Estimates, from a fitted model

For each compound: ML-estimated unit-cell parameter c [Å]; ML-estimated total thermal conductivity [W/(m K)]
CoPrSn3 (#107), 10.2 15.8
GeN3 (#166), 11.5 22.1
Sr0.8Eu0.2Ni1.95As2 (#139), 13.0 14.9
CdGeNa2 (#194), 10.6 1.44
CdKSb (#186), 8.3 1.59
F6FeRu (#148), 14.4 2.98
Nd2O4Zn (#139), 14.3 2.79
Na3S2Tm (#167), 13.3 9.7
KGdO2 (I41/amd), 16.0 4.60
Zn0.8Fe0.2S (P63mc), 7.8 4.27
NdSi2Al2 (P-3m1), 6.9 32.6
Mn0.87Mg0.13TiO3 (#148), 14.5 3.59
CdLa2S5Sr (#140), 14.1 1.06
Ag2Sr3C12O18 (P6/mmm), 10.7 2.03
Bi4Fe3LaO12 (#155), 13.2 1.87
MgRh2 (#194), 8.0 21.0